{"compound": "ZnCoY(101)", "space_group": "Pnma", "method": "ML-RPBE", "adsorption energy of H by RPBE [eV]": -0.71}
{"compound": "ZrPtBa3S6", "space_group": "C2/c", "method": "ML-hybrid DFT (HSE06)", "electronic permittivity": 5.87}
{"compound": "Nb3SnS6", "space_group": "P63/mcm", "method": "ML-DFT (r2SCAN)", "estimated band gap [eV]": 0.00}
{"compound": "Al3CoScY2Ge2", "space_group": "P-3m1", "method": "ML-DFT (r2SCAN)", "plasma frequency [eV]": 2.69}
{"compound": "AuSr3N", "space_group": "Pm-3m", "method": "ML-DFT (r2SCAN)", "plasma frequency [eV]": 3.11}
{"compound": "PdCaF4", "space_group": "I-4m2", "method": "ML-DFT (r2SCAN)", "remark": "without LO-TO splitting", "top optical phonon [cm-1]": 506}
{"compound": "K3ReH8", "space_group": "I-42m", "method": "ML-DFT (r2SCAN)", "hole mass [m_e]": 13.1}
{"compound": "Hf10Zr4Sc5(010)", "space_group": "C2/m", "method": "an ML model of the study of adsorption in HSE06 (starting from r2SCAN's structures)", "adsorption energy of F by HSE06 [eV]": -2.89}
{"compound": "junction between GaAs and Ga0.4375Al0.5625P (substrate: AlP(001))", "method": "ML-HSE06 with spin–orbit coupling", "remark": "this method failed a lab check", "hole barrier from the first layer into the second [eV]": 1.05}
{"compound": "junction between GaP0.625As0.375 and Al0.3125In0.6875P (substrate: GaSb(110))", "method": "ML-HSE06 with spin–orbit coupling", "remark": "this method failed a lab check", "electron barrier from the first layer into the second [eV]": 0.44}
{"compound": "Au2Ru(0001)", "space_group": "P-3m1", "method": "ML-RPBE", "adsorption energy of N by RPBE [eV]": 2.73}
{"compound": "AgLiSiF6(10-10)", "space_group": "P-31c", "method": "ML-r2SCAN+rVV10", "ionization energy [eV]": 6.31}
{"compound": "monolayer PtTe2 on VS2", "method": "ML-r2SCAN+rVV10 with HSE06 band edges", "remark": "this method failed a lab check", "electron barrier [eV]": 0.91}
{"compound": "aluminum silicon lanthanum oxide glass (Si/(Al+Si+La) = 0.22, La/(Al+Si+La) = 0.12)", "method": "ML-r2SCAN+rVV10", "remark": "a learned potential made the glass", "formation energy [eV/atom]": -3.24}
{"compound": "Al3LaSrO7", "space_group": "P-1", "method": "ML-hybrid DFT (HSE06)", "electronic permittivity": 2.93}
{"compound": "silicon phosphorus zinc oxide glass (Si0.76P0.18Zn0.06O2.03)", "method": "ML-DFT (r2SCAN)", "remark": "a learned potential made the glass", "static dielectric constant": 4.19}